Machine-learning estimates, not calculations

Task: estimate the surrogate DFT-HSE06 result for the Al-As pair (AlHf–AsO) in ferroelectric orthorhombic hafnium oxide.
Answer: binding energy (positive if they attract) (Fermi level at mid-gap) 0.51 eV

Task: estimate the estimated DFT-HSE06 result for a substitutional P atom adjacent to the vanadium interstitial in diamond cubic silicon (Fd-3m).
Answer: binding energy (positive if they attract) (P_Si(+1) + vanadium_i(+1) → P_Si–vanadium_i(+2)) -0.3 eV